Fm3̄m NbN(100) contact on Ia3̄ Mg₃P₂(110); ML-r2SCAN+rVV10 with HSE06 band edges (remark: this method failed a lab check); n-SBH: 0.5 eV
Y₃CS₂ in Immm, #71; ML-r²SCAN; intraband plasma frequency: 4.1 eV
Li₂RuNbO₆ in P2₁/c, #14; ML-HSE; predicted bandgap: 1.9 eV
MnCoMg in P3m1, #156; ML-r2SCAN, quasi-harmonic to first order; αV/3 at room temperature (r2SCAN): 16 10⁻⁶/K